Estimates, from a fitted model

# ML-estimated formation enthalpy [eV/atom]
rhombohedral Al₃C (R3̄c) | -0.13
MoO | -1.40
K₄Be₃P₄O₁₅ | -2.79
Rb₂NaLuCl₆ | -2.44
La₂Pr₄Ir₂O₁₃ | -2.94
Ti₁.₉₄Pr₀.₀₆FeNi | -0.33
B₆TeO₁₂ | -2.24
CuI₂ | -0.23